| crystal | theory | remark | estimated band gap energy by the Tauc method [eV] |
|---|---|---|---|
| amorphous Ti42Hf22Al21Si15 oxide | ML-r²SCAN with HSE06's shift | a learned potential made the glass; this method failed a lab check | 4.30 |
| amorphous Al41Ca40Si19 oxide | ML-r²SCAN with HSE06's shift | a learned potential made the glass; this method failed a lab check | 5.78 |
| amorphous Ge59Ga41 | ML-r²SCAN with HSE06's shift | a learned potential made the glass; this method failed a lab check | 0.65 |
| amorphous Al37Nb34Si29 oxide | ML-r²SCAN with HSE06's shift | a learned potential made the glass; this method failed a lab check | 4.54 |
| melt-quenched amorphous Mg–As–Te (37 at.% Mg, 21 at.% As and 42 at.% Te) | ML-r²SCAN with HSE06's shift | a learned potential made the glass; this method failed a lab check | 1.68 |
| melt-quenched amorphous Nb-Ca-O-N (cation ratio Nb:Ca = 81:19, N/(N+O) = 0.68) | ML-r²SCAN with HSE06's shift | a learned potential made the glass; this method failed a lab check | 2.83 |
| amorphous Cu48Si45Y7 oxynitride with 87% N | ML-r²SCAN with HSE06's shift | a learned potential made the glass; this method failed a lab check | 3.28 |
| melt-quenched amorphous aluminum titanium oxide (Ti/(Al+Ti) = 0.17) | ML-r²SCAN with HSE06's shift | a learned potential made the glass; this method failed a lab check | 4.34 |
| melt-quenched amorphous Si-Hf-O-N (cation ratio Si:Hf = 92:8, N/(N+O) = 0.85) | ML-r²SCAN with HSE06's shift | a learned potential made the glass; this method failed a lab check | 3.96 |
| melt-quenched amorphous Y-Al-La-O-N (cation ratio Y:Al:La = 40:36:24, N/(N+O) = 0.5) | ML-r²SCAN with HSE06's shift | a learned potential made the glass; this method failed a lab check | 3.30 |
| amorphous Si94Ni6 oxynitride with 82% N | ML-r²SCAN with HSE06's shift | a learned potential made the glass; this method failed a lab check | 4.06 |
| amorphous Te64Hf36 oxide | ML-r²SCAN with HSE06's shift | a learned potential made the glass; this method failed a lab check | 3.77 |
| melt-quenched amorphous LaYTaOx (La:Y:Ta = 65:24:11) | ML-r²SCAN with HSE06's shift | a learned potential made the glass; this method failed a lab check | 5.02 |
| melt-quenched amorphous Hf-Al-O-N (cation ratio Hf:Al = 85:15, N/(N+O) = 0.14) | ML-r²SCAN with HSE06's shift | a learned potential made the glass; this method failed a lab check | 4.26 |
| a-Ta–Zn–Ge (70 at.% Ta, 2 at.% Zn and 28 at.% Ge) | ML-r²SCAN with HSE06's shift | a learned potential made the glass; this method failed a lab check | 2.80 |
| melt-quenched amorphous Se–S (55 at.% Se and 45 at.% S) | ML-r²SCAN with HSE06's shift | a learned potential made the glass; this method failed a lab check | 1.82 |